Machine-learning estimates, not calculations

Formula	Symmetry	System	Functional	Result
monoclinic HfO2	-	single Cu interstitial paired with Be substituting for Hf at nearest-neighbour distance	surrogate HSE06	association energy for Be_Hf(-2) + Cu_i(+1) → Be_Hf–Cu_i(-1) 1.85 eV
alpha-Al2O3	R-3c	1NN complex of S on the O sublattice with substitutional Re on the Al site	ML-predicted HSE06	pair binding energy at total charge +1 0.59 eV
bixbyite Y2O3	-	complex of Al on the Y site and B substituting for Y	estimated HSE06	reaction energy gain for Al_Y(0) + B_Y(+1) → Al_Y–B_Y(+1) 0.83 eV
tetragonal GeO2	-	F on O's site next to Mg on Ge's site	surrogate HSE06	neutral-state association energy 4.11 eV